Estimated by a model fitted to DFT

1. cubic YMg(110) with an orthorhombic Nb2C(201) overlayer: estimated r2SCAN+rVV10 interfacial work of separation 3.18 J/m^2
2. tetragonal TiAl3(101) with a hexagonal Ta2AlC(0001) overlayer: estimated r2SCAN+rVV10 interfacial work of separation 4.17 J/m^2
3. TiSi2(021) [Cmcm] with a cubic V3Sb(110) overlayer: estimated r2SCAN+rVV10 interfacial work of separation 4.82 J/m^2
4. orthorhombic CaCl2(010) with a cubic MgSe2(100) overlayer: estimated r2SCAN+rVV10 interfacial work of separation 0.39 J/m^2
5. rhombohedral PtCoO2(01-12) with a tetragonal Ta2Se(001) overlayer: estimated r2SCAN+rVV10 interfacial work of separation 0.68 J/m^2
6. tetragonal TlInTe2(100) with a cubic Al(110) overlayer: estimated r2SCAN+rVV10 (remark: this method failed a lab check: work of separation) interfacial work of separation 0.43 J/m^2
7. tetragonal BaZrN2(001) with a rhombohedral LaCuO2(01-12) overlayer: estimated r2SCAN+rVV10 interfacial work of separation 0.64 J/m^2
8. I4/mmm In(001) on I4/mmm Ca4As2O(001): estimated r2SCAN+rVV10 (remark: this method failed a lab check: work of separation) interfacial work of separation 0.82 J/m^2
9. orthorhombic HfTe5(010) with a monoclinic Ni3Sn4(20-1) overlayer: estimated r2SCAN+rVV10 interfacial work of separation 0.74 J/m^2
10. Fm-3m Ni(111) on Fm-3m ScB12(111): estimated r2SCAN+rVV10 interfacial work of separation 5.52 J/m^2
11. Y(0001) on RhSi(001) (FeSi structure): estimated r2SCAN+rVV10 (remark: this method has passed no lab check, and failed one on pairs that react) interfacial work of separation 3.4 J/m^2
12. hexagonal BN(0001) with a tetragonal MoB(001) overlayer: estimated r2SCAN+rVV10 (remark: this method failed a lab check: work of separation) interfacial work of separation 0.33 J/m^2
13. trigonal PtSe2(0001) with an orthorhombic Zr3AlN(010) overlayer: estimated r2SCAN+rVV10 interfacial work of separation 2.74 J/m^2
14. cubic Rh2P(110) with a hexagonal TaGe2(10-10) overlayer: estimated r2SCAN+rVV10 interfacial work of separation 3.09 J/m^2
15. Fm-3m Al(100) on P6/mmm YSi2(11-20): estimated r2SCAN+rVV10 interfacial work of separation 1.53 J/m^2
16. orthorhombic Ca3Ti2O7(100) with an orthorhombic YGe3(010) overlayer: estimated r2SCAN+rVV10 (remark: this method failed a lab check: work of separation) interfacial work of separation 2.18 J/m^2
17. orthorhombic Mo2C(111) with a cubic TmIn3(110) overlayer: estimated r2SCAN+rVV10 interfacial work of separation 3.16 J/m^2
18. orthorhombic Sc2Te3(001) with a tetragonal TlInTe2(110) overlayer: estimated r2SCAN+rVV10 interfacial work of separation 0.67 J/m^2
19. tetragonal Na4OI2(001) with a cubic YPt3(100) overlayer: estimated r2SCAN+rVV10 (remark: this method failed a lab check: work of separation) interfacial work of separation 0.78 J/m^2
20. orthorhombic KAuO2(010) with a tetragonal CdZnTe2(112) [zincblende (110)] overlayer: estimated r2SCAN+rVV10 interfacial work of separation 0.26 J/m^2
21. Pnnm CuSe2(010) on I-42d AgGaTe2(101): estimated r2SCAN+rVV10 (remark: this method failed a lab check: work of separation) interfacial work of separation 0.32 J/m^2
22. hexagonal YSi2(11-20) with a hexagonal VB2(10-11) overlayer: estimated r2SCAN+rVV10 interfacial work of separation 2.16 J/m^2
23. tetragonal Ga2AsP(001) [zincblende (100)] with a cubic ScPt3(110) overlayer: estimated r2SCAN+rVV10 (remark: this method failed a lab check: work of separation) interfacial work of separation 2.73 J/m^2
24. hexagonal Co(10-10) with a cubic CoAl(110) overlayer: estimated r2SCAN+rVV10 interfacial work of separation 4.13 J/m^2
25. cubic LiF(100) with a hexagonal MoSe2(0001) overlayer: estimated r2SCAN+rVV10 interfacial work of separation 0.3 J/m^2
26. cubic Nb3Sn(111) with a cubic Ir(111) overlayer: estimated r2SCAN+rVV10 interfacial work of separation 5.23 J/m^2
27. trigonal SrMg2N2(0001) with an orthorhombic CuTe(001) overlayer: estimated r2SCAN+rVV10 (remark: this method failed a lab check: work of separation) interfacial work of separation 0.57 J/m^2
28. tetragonal La2BiO2(103) with a hexagonal ZrTe(10-10) overlayer: estimated r2SCAN+rVV10 interfacial work of separation 0.71 J/m^2
29. cubic Cs2ZrCl6(100) with a cubic LaBi(100) overlayer: estimated r2SCAN+rVV10 (remark: this method failed a lab check: work of separation) interfacial work of separation 0.19 J/m^2
30. hexagonal Cr2AlC(0001) with a cubic Fe4N(100) overlayer: estimated r2SCAN+rVV10 interfacial work of separation 5.48 J/m^2
31. hexagonal Ti2GaC(0001) with a W(100) [Im-3m] overlayer: estimated r2SCAN+rVV10 interfacial work of separation 4.8 J/m^2
32. Fm-3m HgPo(100) on R32 Ni3S2(10-11): estimated r2SCAN+rVV10 interfacial work of separation 1.14 J/m^2